Properties predicted by machine learning (not calculations).

crystal, symmetry, functional, unscreened plasma energy of free electrons [eV]
AuGa2Ba, "Cmcm, #63", ML-r²SCAN, 4.06
Lu7Ni2S2, Imm2, ML-r²SCAN, 2.23
NbAlRhFe, Pmmm, ML-r²SCAN, 3.26
Ga2RhNiY, "I-4m2, #119", ML-r²SCAN, 4.84
ordered Zr1.5Ti0.5Zn, "P4mm, #99", ML-r²SCAN, 3.51
Au2Pd2Mo, "P-3m1, #164", ML-r²SCAN, 6.28
Fe3PtGe4, Pm, ML-r²SCAN, 2.62
Ag4Zr, "I4/m, #87", ML-r²SCAN, 3.34
Ta8Rh3, C2/m, ML-r²SCAN, 3.74
Ga2Ba8Ge, "C2/m, #12", ML-r²SCAN, 1.35
NbPt5Ni, P4/mmm, ML-r²SCAN, 4.17
Ca2SiPd, "P2_1/m, #11", ML-r²SCAN, 2.34
AlYbGe, "P6_3/mmc, #194", ML-r²SCAN, 2.49
CoBa2Sb3, "Fmmm, #69", ML-r²SCAN+rVV10, 1.83
Pd3NiCa2As4, "P-4m2, #115", ML-r²SCAN, 4.02
Ag3SiBi, "Pmn2_1, #31", ML-r²SCAN, 4.52
NbTi3Ge2, "P6_3/mcm, #193", ML-r²SCAN, 2.79
Mg2LaSb2, "R-3m, #166", ML-r²SCAN+rVV10, 3.38
Fe3Ca2Si3, "Pmmn, #59", ML-r²SCAN, 1.91
SnGa2Sr3Si, "Imm2, #44", ML-r²SCAN, 2.40
Nb5Mo4Au, P4/mmm, ML-r²SCAN, 4.81
Mn3B, "Cmcm, #63", ML-r²SCAN, 1.98
La6V11B3Pt2S17, "P4_2/nnm, #134", ML-r²SCAN, 1.42
Hf3Ga2Fe8Sn2Pt, I4/mmm, ML-r²SCAN, 2.53